Estimated by a model fitted to DFT

compound & method & remark & ideal work of separation [J/m2] \\
\hline
cubic TiC (100) on a tetragonal BPO$_{4}$ (100) substrate & ML-estimated r2SCAN+rVV10 & this method failed a lab check: work of separation & 0.37 \\
Pm-3m PaIr3(110) on P21/m TiS3(001) & ML-estimated r2SCAN+rVV10 & this method failed a lab check: work of separation & 2.26 \\
cubic SrHg (100) on a hexagonal Co (0001) substrate & ML-estimated r2SCAN+rVV10 & - & 2.27 \\
tetragonal Ca$_{4}$Sb$_{2}$O (001) on a cubic RbBr (110) substrate & ML-estimated r2SCAN+rVV10 & - & 0.31 \\